Output of a DFT surrogate for possibly hypothetical materials (not first-principles results).

- amorphous Si64Al36 oxynitride with 51% N: ML-DFT-r2SCAN (remark: a learned potential made the glass) static relative permittivity ε<sub>r</sub> 7.8
- amorphous Cu91In9 oxide: ML-DFT-r2SCAN (remark: a learned potential made the glass) static relative permittivity ε<sub>r</sub> 13.9
- amorphous La52Nb28Bi11Hf9 oxide: ML-DFT-r2SCAN (remark: a learned potential made the glass) static relative permittivity ε<sub>r</sub> 23.9
- amorphous Ta71Ba15Al14 oxide: ML-DFT-r2SCAN (remark: a learned potential made the glass) static relative permittivity ε<sub>r</sub> 15.9
- amorphous (Ta<sub>2</sub>O<sub>5</sub>)<sub>0.93</sub>(Ga<sub>2</sub>O<sub>3</sub>)<sub>0.07</sub>: ML-DFT-r2SCAN (remark: a learned potential made the glass) static relative permittivity ε<sub>r</sub> 18.0
- amorphous (SrO)<sub>0.52</sub>(HfO<sub>2</sub>)<sub>0.3</sub>(PbO)<sub>0.12</sub>(SiO<sub>2</sub>)<sub>0.06</sub>: ML-DFT-r2SCAN (remark: a learned potential made the glass) static relative permittivity ε<sub>r</sub> 15.1
- amorphous Ge85Al15 oxide: ML-DFT-r2SCAN (remark: a learned potential made the glass) static relative permittivity ε<sub>r</sub> 6.03
- amorphous Si<sub>0.65</sub>Al<sub>0.35</sub>O<sub>1.09</sub>N<sub>0.49</sub>: ML-DFT-r2SCAN (remark: a learned potential made the glass) static relative permittivity ε<sub>r</sub> 6.76
- amorphous Si<sub>0.5</sub>Nb<sub>0.3</sub>Al<sub>0.2</sub>O<sub>1.202</sub>N<sub>0.566</sub>: ML-DFT-r2SCAN (remark: a learned potential made the glass) static relative permittivity ε<sub>r</sub> 10.5
- amorphous Se93Mg7 oxynitride with 17% N: ML-DFT-r2SCAN (remark: a learned potential made the glass) static relative permittivity ε<sub>r</sub> 9.5
- amorphous In<sub>32</sub>Ge<sub>19</sub>Te<sub>49</sub>: ML-DFT-r2SCAN (remark: a learned potential made the glass) static relative permittivity ε<sub>r</sub> 26.5
- amorphous Hf<sub>0.77</sub>Ta<sub>0.23</sub>O<sub>1.591</sub>N<sub>0.349</sub>: ML-DFT-r2SCAN (remark: a learned potential made the glass) static relative permittivity ε<sub>r</sub> 21.8